Machine-learning estimates, not calculations

{"compound": "tetragonal Sn(100)/NaTl-type LiGa(110) junction", "method": "estimated r²SCAN+rVV10", "work of separation [J/m²]": 1.14}
{"compound": "β-ThCl₄(101)/rhombohedral NaInSe₂(112̄0) junction", "method": "estimated r²SCAN+rVV10", "work of separation [J/m²]": 0.51}